Machine-learning estimates, not calculations

estimated r2SCAN+rVV10 predicts that the Ni(111)–MgAl2O4(001) interface (remark: this method failed a lab check: a work of adhesion's change between two substrates) has a work of separation of 1.12 J/m^2.
estimated r2SCAN+rVV10 gives cubic Ni(100) on an orthorhombic PtSi(011) substrate a work of separation of 3.55 J/m^2.
estimated r2SCAN+rVV10 predicts that cubic V3Ge(110) on a tetragonal PbTiO3(100) substrate (remark: this method failed a lab check: work of separation) has a work of separation of 3.28 J/m^2.
estimated r2SCAN+rVV10 predicts that the La(111)–ZnO(11−20) interface (remark: this method failed a lab check: a work of adhesion's change between two substrates) has a work of separation of 2.28 J/m^2.
estimated r2SCAN+rVV10 predicts that rhombohedral Ni3C(01-12) on a trigonal Ti6O(10-10) substrate has a work of separation of 5.66 J/m^2.
estimated r2SCAN+rVV10 gives monoclinic ZrSe3(001) on an orthorhombic GeSe(001) substrate a work of separation of 0.27 J/m^2.
estimated r2SCAN+rVV10 predicts that trigonal La2O3(0001) on a monoclinic BiO2(111) substrate has a work of separation of 1.84 J/m^2.
estimated r2SCAN+rVV10 predicts that cubic Na(100) on an orthorhombic Sb2Se3(101) substrate (remark: this method failed a lab check: work of separation) has a work of separation of 0.91 J/m^2.
estimated r2SCAN+rVV10 gives hexagonal TaSi2(10-10) on an orthorhombic YF3(111) substrate (remark: this method failed a lab check: work of separation) a work of separation of 1.3 J/m^2.
estimated r2SCAN+rVV10 gives cubic MgAg(110) on a tetragonal V3B2(201) substrate a work of separation of 2.83 J/m^2.
estimated r2SCAN+rVV10 predicts that the Pb(111)–PbWO4(101) interface (remark: this method failed a lab check: a work of adhesion's change between two substrates) has a work of separation of 0.39 J/m^2.
estimated r2SCAN+rVV10 gives trigonal BaSb2O6(10-12) on a tetragonal NiSi3P4(100) substrate a work of separation of 1.49 J/m^2.
estimated r2SCAN+rVV10 gives the CuPd(110)–TaB(101) interface (remark: this method has passed no lab check, and failed one on pairs that react) a work of separation of 3.83 J/m^2.
estimated r2SCAN+rVV10 predicts that hexagonal GaS(0001) on a monoclinic Nb2O5(001) substrate has a work of separation of 0.21 J/m^2.
estimated r2SCAN+rVV10 predicts that I4/mmm NbPd3(001) on P42/mnm ZnF2(100) (remark: this method failed a lab check: work of separation) has a work of separation of 1.69 J/m^2.
estimated r2SCAN+rVV10 predicts that Pnma Pt2Ge3(100) on I4/m Nb4N5(100) has a work of separation of 2.06 J/m^2.